Task: estimate the ML-r²SCAN result for the a-SiO₂/a-HfO₂ heterostructure with a ternary oxide interlayer of 75 cation% Ga and 25 cation% V (remark: a learned potential made the glass; this method failed a lab check; the HfO2 is largely crystalline).
Answer: threshold shift 0.076 V

Q: What does ML-r²SCAN give for amorphous SiO2/HfO2 with an oxide layer of 75% U and 25% B (remark: a learned potential made the glass; this method failed a lab check; the HfO2 is largely crystalline)?
A: The threshold shift is -0.277 V.

Task: estimate the ML-r²SCAN result for the a-SiO₂/a-HfO₂ heterostructure with a ternary oxide interlayer of 75 cation% P and 25 cation% Sr (remark: a learned potential made the glass; this method failed a lab check; the HfO2 is largely crystalline).
Answer: threshold shift -0.615 V

Q: What does ML-r²SCAN give for amorphous SiO2/HfO2 with an oxide layer of 75% Y and 25% Ce (remark: a learned potential made the glass; this method failed a lab check; the HfO2 is largely crystalline)?
A: The threshold shift is -0.442 V.

Task: estimate the ML-r²SCAN result for the a-SiO₂/a-HfO₂ heterostructure with a ternary oxide interlayer of 50 cation% Sc and 50 cation% Zr (remark: a learned potential made the glass; this method failed a lab check; the HfO2 is largely crystalline).
Answer: threshold shift -0.088 V

Q: What does ML-r²SCAN give for the a-SiO₂/a-HfO₂ heterostructure with a ternary oxide interlayer of 75 cation% Na and 25 cation% Sn (remark: a learned potential made the glass; this method failed a lab check; the HfO2 is largely crystalline)?
A: The threshold shift is -1.262 V.

Q: What does ML-r²SCAN give for the a-SiO₂/a-HfO₂ heterostructure with a ternary oxide interlayer of 75 cation% Ga and 25 cation% Mo (remark: a learned potential made the glass; this method failed a lab check; the HfO2 is largely crystalline)?
A: The threshold shift is 0.092 V.

Task: estimate the ML-r²SCAN result for the a-SiO₂/a-HfO₂ heterostructure with a ternary oxide interlayer of 50 cation% Ac and 50 cation% Y (remark: a learned potential made the glass; this method failed a lab check; the HfO2 is largely crystalline).
Answer: threshold shift -0.518 V

Q: What does ML-r²SCAN give for the a-SiO₂/a-HfO₂ heterostructure with a ternary oxide interlayer of 50 cation% Ag and 50 cation% Zr (remark: a learned potential made the glass; this method failed a lab check; the HfO2 is largely crystalline)?
A: The threshold shift is -0.677 V.

Task: estimate the ML-r²SCAN result for amorphous SiO2/HfO2 with an oxide layer of 50% Ga and 50% Nb (remark: a learned potential made the glass; this method failed a lab check; the HfO2 is largely crystalline).
Answer: threshold shift 0.001 V

Q: What does ML-r²SCAN give for the a-SiO₂/a-HfO₂ heterostructure with a ternary oxide interlayer of 75 cation% Mo and 25 cation% Dy (remark: a learned potential made the glass; this method failed a lab check; the HfO2 is largely crystalline)?
A: The threshold shift is -0.240 V.

Q: What does ML-r²SCAN give for amorphous SiO2/HfO2 with an oxide layer of 75% Yb and 25% B (remark: a learned potential made the glass; this method failed a lab check; the HfO2 is largely crystalline)?
A: The threshold shift is -0.228 V.

Q: What does ML-r²SCAN give for the a-SiO₂/a-HfO₂ heterostructure with a ternary oxide interlayer of 50 cation% Cs and 50 cation% Te (remark: a learned potential made the glass; this method failed a lab check; the HfO2 is largely crystalline)?
A: The threshold shift is -1.497 V.

Q: What does ML-r²SCAN give for the a-SiO₂/a-HfO₂ heterostructure with a ternary oxide interlayer of 75 cation% Sc and 25 cation% Gd (remark: a learned potential made the glass; this method failed a lab check; the HfO2 is largely crystalline)?
A: The threshold shift is -0.209 V.

Q: What does ML-r²SCAN give for the a-SiO₂/a-HfO₂ heterostructure with a ternary oxide interlayer of 75 cation% Tm and 25 cation% Nb (remark: a learned potential made the glass; this method failed a lab check; the HfO2 is largely crystalline)?
A: The threshold shift is -0.137 V.

Q: What does ML-r²SCAN give for the a-SiO₂/a-HfO₂ heterostructure with a ternary oxide interlayer of 75 cation% Pr and 25 cation% Ge (remark: a learned potential made the glass; this method failed a lab check; the HfO2 is largely crystalline)?
A: The threshold shift is -0.486 V.